Machine-learning estimates for possibly hypothetical materials (not first-principles results):

Crystal; Theory; Remark; Estimated optical gap E_opt from Tauc extrapolation [eV]
Ga₄₇Hf₁₇Ge₈Te₂₈ glass (at.%); ML-r²SCAN with HSE06's shift; "a learned potential made the glass; this method failed a lab check"; 1.22
Si₀.₅₂Al₀.₄₈O₀.₉₄N₀.₅₅ glass; ML-r²SCAN with HSE06's shift; "a learned potential made the glass; this method failed a lab check"; 5.28